crystal  space group  theory  remark  predicted band gap [eV]
ZnSrMgS3  Cc, no. 9  ML-HSE06 hybrid DFT  -  3.88
PaCuKSe3  Cmcm, no. 63  ML-HSE06 hybrid DFT  -  2.22
BaSrGe2Te2Se2  R3m  ML-HSE06 with spin-orbit coupling  -  1.22
In2Li2TeS3  C2, no. 5  ML-HSE06 hybrid DFT  -  2.75
MoHoS4F  P-3m1, no. 164  ML-HSE06 hybrid DFT  4f levels left out  1.70
RhRbTe2  P63/mmc, no. 194  ML-HSE06 hybrid DFT  -  1.13
Sn4Sb2O5  Pnna  ML-GW (G0W0 from r2SCAN)  -  1.54
VZr6Nd17O36  P1, no. 1  ML-HSE06 hybrid DFT  4f levels left out  1.48
Ba3AgCr4V8O32  P1, no. 1  ML-HSE06 hybrid DFT  -  1.78
Re2(CSe3)3  I213  ML-HSE06 hybrid DFT  -  1.95
Be3Sc2Si6O18  P6/mcc  ML-HSE06 hybrid DFT  -  6.47
calcium antimonide  P41, no. 76  ML-HSE06 hybrid DFT  -  1.52
Sr2Mg5Cu5Ni4As3Br  P-4m2  ML-HSE06 hybrid DFT  -  0.00
Gd3As5O12  I-43m, no. 217  ML-HSE06 hybrid DFT  -  4.77
In4Fe3MnO12  P-6m2, no. 187  ML-HSE06 hybrid DFT  -  2.35
Hf2Y3LaSr2O12  Aea2, no. 41  ML-HSE06 hybrid DFT  -  5.84